## CaLaZr8 (P-6m2)
ML-r²SCAN results
reflectance (450 nm): 59.1 %

## WTcSiP (Pmm2)
ML-r²SCAN results
unscreened plasma energy of free electrons: 3.59 eV

## AgFrKNaSe2 (P4/nmm, #129)
ML-r2SCAN+rVV10 shifted to the HSE06 gap results
birefringence at long wavelengths: 0.052

## Ga3Ir2 (P-3m1, #164)
ML-r²SCAN results
states at Fermi level: 0.570 per eV per atom

## Pd2Zn5 (C2/c, #15)
ML-r²SCAN results
absorption of a small sphere in water (400 to 700 nm): 22.5 μm²/μm³

## Sr3GaN3(0001)/Ba2ZnAs2(110) interface
ML-r2SCAN+rVV10 with HSE06 band edges results
conduction offset (film less substrate): -1.06 eV

## Ca6CdFe10Mg2Sn2 (Pca21, #29)
ML-r2SCAN+rVV10 results
interband ε2 (1.25 eV): 25.7

## Ir5MgTa4 (P4/mmm, #123)
ML-r²SCAN results
interband ε2 (1 eV): 13.1